A machine-learned model estimated all of the following values to approximate the stated functional; they are not calculations or measurements. Some random noise has been added.

The entry for a pair of adjacent defects in SiGe, ordered as zinc blende (the real alloy is random) comprising As occupying one Si site and the Nb interstitial records the ML-HSE06 pair dissociation energy (energy needed to split the neutral pair into isolated neutral defects) as 0.27 eV.
Within the ML-r2SCAN approximation, the minimum segregation energy (interface minus semiconductor interior, at the most favourable site) for a substitutional Te atom where La (fcc) meets SiGe(001) (remark: an idealized interface) takes the value -2.49 eV.
The ML-HSE06 number for the pair binding energy (energy of the isolated neutral defects minus that of the neutral pair) of Br substituting for As directly beside a single Zn atom replacing Ga in InGaAs2 is 1.4 eV.
This section concerns the Ru_i defect sitting between the Gd (hcp) film and the Si(001) surface (remark: an idealized interface), whose dopant segregation energy in ML-r2SCAN is about -2.63 eV.
According to ML-r2SCAN, the best-site segregation energy for amorphous Y0.8Ta0.2O1.7 on SiGe3(001) with interstitial Cl at the interface (remark: an idealized interface; a learned potential made the glass) equals -3.5 eV.
In this work, the separation energy per unit area (after relaxation, impurity kept on the side that minimizes the energy) for Ag(111) on N-ended ε-Fe2N-type Ta2N(11-21) with Zr at 1/2 monolayer coverage where the two meet (remark: this method has passed no lab check, and failed one on pairs that react) at the ML-r2SCAN+rVV10 level is about 2.51 J/m².
